Formula & Space group & Theory & Result \\
\hline
Cr₃Se₃Br₂Cl & P1̄ & ML-r2SCAN+rVV10 and HSE06 & high-frequency dielectric constant ε_∞ 6.90 \\
CaLaMnSbO6 & Pc & ML-r2SCANh & high-frequency dielectric constant ε_∞ 4.02 \\
ZrTe₂O₈ & C2/m & ML-r2SCAN & high-frequency dielectric constant ε_∞ 4.02 \\
Mg4Sb2Se & I-42d & ML-r2SCAN & ε_∞ (r2SCAN) 8.6 \\
magnesium pyrovanadate (Mg₂V₂O₇) & Ima2 & ML-r2SCAN & ε_∞ (r2SCAN) 4.54 \\
BaGd₅Al₃Si₉ON₂₀ & P1 & ML-r2SCAN & ε_∞ (r2SCAN) 5.01 \\
SrGe₂O₅ & C2 & ML-HSE06 & high-frequency dielectric constant ε_∞ 3.40 \\
Lu₅In₅As₆Se₆ & Cmcm & ML-HSE06 & high-frequency dielectric constant ε_∞ 9.5 \\
Na₆HgF₈ & Fm3̄m & ML-r2SCAN & high-frequency dielectric constant ε_∞ 2.00 \\
BaLa₂Te₄ & I4̄2d & ML-r2SCAN and r2SCAN+rVV10 & high-frequency dielectric constant ε_∞ 9.2 \\
Mg₄TeSe₂S & P4̄m2 & ML-HSE06 & high-frequency dielectric constant ε_∞ 4.36 \\
Ba3B2S4O2 & P42/mbc & ML-r2SCAN & high-frequency dielectric constant ε_∞ 3.96 \\
NaAc3CdO6 & R-3c & ML-r2SCAN and HSE06 & high-frequency dielectric constant ε_∞ 3.94 \\
Y₂MnTe₄ & Fd3̄m & ML-r2SCANh & high-frequency dielectric constant ε_∞ 7.11 \\
K₅LaBi₄Se₁₀ & C2/m & ML-r2SCAN & ε_∞ (r2SCAN) 7.50 \\
Y3BiPt4O14 & R-3m & ML-HSE06 & high-frequency dielectric constant ε_∞ 5.89 \\